crystal	space group	system	method	result
Pt₁₆Te₇	I4̄3m	(111) slab	ML-RPBE	RPBE-calculated hydrogen adsorption energy ΔE_H* -0.33 eV
BiSnZr₆	Pm3̄	(201) slab	ML-RPBE	RPBE-calculated adsorption energy E_ads for OH -2.12 eV
Pd₉Zr₂Hf	P4/mmm	(101) slab	ML-r²SCAN	energy of adsorption of CH₃ (r²SCAN meta-GGA) 0.06 eV
ScN₂	C2/c	(221̄) slab	ML-RPBE	RPBE-calculated hydrogen adsorption energy ΔE_H* -0.02 eV
Sn₄Co₁₀Ge₆O₃₅	P1̄	(011) slab	ML-r²SCAN	hydrogen adsorption energy calculated with the r²SCAN functional -1.62 eV
D03 Fe₃Si	-	(331) slab	ML-RPBE	RPBE-calculated carbon adsorption energy ΔE_C* 1.87 eV
Ti₂Co₃Y	C2/m	(113̄) slab	ML-RPBE	RPBE-calculated hydrogen adsorption energy ΔE_H* -0.84 eV
Ba₄Mn₃O₁₀B	Amm2	(140) slab	ML-r²SCAN	fluorine adsorption energy calculated with the r²SCAN functional -1.65 eV
BiZnSb	P1	(112̄) slab	an ML model of the study of adsorption in HSE06 (starting from r2SCAN's structures)	ΔE_ads(H₂O) at the HSE06 level -0.25 eV
Ru₂Fe₅VSc₅Y₄	P1	(001) slab	an ML model of the study of adsorption in HSE06+D4 (starting from r2SCAN's structures)	energy of adsorption of CO from the D4-corrected HSE06 hybrid functional -3.02 eV
AuKO₂	I4̄2d	(110) slab	an ML model of the study of adsorption in HSE06+D4 (starting from r2SCAN's structures)	hydrogen adsorption energy E_ads at the HSE06-D4 level -1.31 eV
Be₂Ge₃As₂Te	P4̄m2	(001) slab	ML-RPBE	RPBE-calculated nitrogen adsorption energy ΔE_N* 0.79 eV
Ga₃Zn₂Ag	Fddd	(012) slab	ML-RPBE	RPBE-calculated sulfur adsorption energy ΔE_S* -0.59 eV
Sn₂Pt₂Gd	P4/nmm	(112) slab	ML-r²SCAN	hydrogen adsorption energy calculated with the r²SCAN functional -0.41 eV
Pr₄S₃Se	R3̄m	(011̄8) slab	ML-r²SCAN	hydrogen adsorption energy calculated with the r²SCAN functional -0.08 eV
RhPt₂Pd₆Cu₁₂	R3̄m	(011̄2) slab	ML-RPBE	RPBE-calculated adsorption energy E_ads for CO -1.68 eV
Sr4La2Ag3Rh3	Cmmm	(131) surface	ML-r²SCAN	energy of adsorption of CO (r²SCAN meta-GGA) -2.16 eV
SnNiCuAl₃Ta₂	I4̄	(100) slab	ML-RPBE	RPBE-calculated hydrogen adsorption energy ΔE_H* -0.64 eV
CrNaTe₂	P3̄m1	(123̄4) slab	ML-r²SCAN	energy of adsorption of CO (r²SCAN meta-GGA) -0.70 eV
La2Sc2Ge2C	I4/mmm	(116) surface	ML-r²SCAN	energy of adsorption of OOH (r²SCAN meta-GGA) 1.42 eV
ZrCaO₃	Pnma	(001) slab	an ML model of the study of adsorption in HSE06 (starting from r2SCAN's structures)	Ead of H using HSE06 1.01 eV
Mn6Sn5	C2/m	(023) surface	ML-RPBE	RPBE-calculated hydrogen adsorption energy ΔE_H* -0.47 eV
Ta₂YSi₆	Cmcm	(110) slab	an ML model of the study of adsorption in HSE06+D4 (starting from r2SCAN's structures)	energy of adsorption of OH from the D4-corrected HSE06 hybrid functional -1.58 eV
GaNi	Pm3̄m	(110) slab	ML-RPBE	RPBE-calculated hydrogen adsorption energy ΔE_H* -0.01 eV
Y₁₁S₁₆	P2₁2₁2	(110) slab	ML-RPBE	RPBE-calculated hydrogen adsorption energy ΔE_H* -0.67 eV
Pb₂Ta₂Sc₃B₈	P6̄m2	(0001) slab	an ML model of the study of adsorption in HSE06 (starting from r2SCAN's structures)	ΔE_ads(CH₃) at the HSE06 level 1.02 eV
Ru₃WSc₂	Cmmm	(010) slab	ML-RPBE	RPBE-calculated chlorine adsorption energy ΔE_Cl* -2.16 eV
SnPb₂Zr	Cmcm	(010) slab	an ML model of the study of adsorption in HSE06+D4 (starting from r2SCAN's structures)	oxygen adsorption energy E_ads at the HSE06-D4 level 0.35 eV
AgSb	Fddd	(010) slab	ML-r²SCAN	hydrogen adsorption energy calculated with the r²SCAN functional 0.30 eV
GaTi₄C₂	Cmcm	(130) slab	an ML model of the study of adsorption in HSE06+D4 (starting from r2SCAN+rVV10's structures)	sulfur adsorption energy E_ads at the HSE06-D4 level -3.37 eV
TaNb2O6	P-421m	(110) surface	ML-r²SCAN	oxygen adsorption energy calculated with the r²SCAN functional -1.60 eV
Y2Cr2C3	C2/m	(40-1) surface	ML-RPBE	RPBE-calculated adsorption energy E_ads for CO -1.74 eV